Estimates, from a fitted model

For each compound: ML-estimated mean atomic volume [Å³ per atom]; ML-estimated microhardness [gigapascals]; ML-estimated fusion temperature [K]
RbLaZnTe3, 36.3 1.25 1268
Sm2S3MoO12, 13.38 3.86 1045
Ba3Ho2P3.8As0.2O16, 13.97 4.61 1754
NbBr3O, 26.7 1.87 581
Rb0.06Na0.94AlGe, 22.2 2.69 1032
TlAsSeS, 26.3 0.388 639
CsZrBiS4, 28.8 1.48 1235
BaSiH8O4F6, 10.20 1.30 511
Y7HgNi4Si12, 17.94 7.1 1650
SiH9C2ON, 9.74 1.38 377
La9Cu5As5, 25.7 3.30 1408
Ba0.85Ca0.15Cu2Sb2, 23.5 2.73 1250
Sr3Bi4O9, 17.47 3.29 1309
Rb2Pb2PdCl8, 29.5 0.73 663
silicon mononitride (SiN), 12.03 14.8 1840
Cs6MgPt3Cl20, 28.9 1.13 771